Crystal & Symmetry & Theory & Remark & Highest zone-center phonon [cm-1] \\
\hline
RbLi2PbF5 & P4/mmm & ML-r2SCAN & without LO-TO splitting & 481 \\
Sn2Np3Li6Na6O16 & C2/m & ML-r2SCAN & without LO-TO splitting & 650 \\
Ca3Ga4O9 & Cmm2 & ML-r2SCAN & without LO-TO splitting & 782 \\
WGd2O6 & C2/c & ML-r2SCAN+U & without LO-TO splitting & 885 \\
Bi3Ra2 & Immm & ML-r2SCAN+rVV10 & without LO-TO splitting & 108 \\
Zn2Bi2S5 & P-3m1 & ML-r2SCAN+rVV10 & without LO-TO splitting & 314 \\
Hf35Ta5Sb28Pb4 & I4/m & ML-r2SCAN & without LO-TO splitting & 218 \\
Tm3ONS2 & C2/m & ML-r2SCAN & without LO-TO splitting & 657 \\
Cs2KBa2W2O8(AsO4) & P-1 & ML-r2SCAN0 & without LO-TO splitting & 993 \\
V2InAgSe6 & Pccm & ML-r2SCAN+rVV10 & without LO-TO splitting & 320 \\
ZnMgTe2 & I-42d & ML-r2SCAN+rVV10 & without LO-TO splitting & 263 \\
Ge3RhAu12 & Pmm2 & ML-r2SCAN & without LO-TO splitting & 194 \\